Approximate values: calculated results with some random noise added.

At the approximate r²SCAN level, the free energy of segregation to grain boundaries for Mg in Ru at 550 K is -0.74 eV.
In this work, the free energy of segregation to grain boundaries for Ru in Au at 750 K at the approximate r²SCAN level is about 0.0 eV.
Estimated free energy of segregation to grain boundaries for phosphorus in iridium at 800 K (approximate r²SCAN): about -1.9 eV.
Result for lead in nickel at 900 K, approximate r²SCAN level, free energy of segregation to grain boundaries: -0.9 eV.
In the approximate r²SCAN description of iridium in platinum at 450 K, the free energy of segregation to grain boundaries is about -0.03 eV.
Approximate r²SCAN predicts the free energy of segregation to grain boundaries for arsenic in ruthenium at 550 K to be about -0.98 eV.
Turning to cadmium in iridium at 550 K, the approximate r²SCAN free energy of segregation to grain boundaries amounts to -0.7 eV.
For La in Ni at 900 K, the free energy of segregation to grain boundaries expected from approximate r²SCAN is about -2.22 eV.
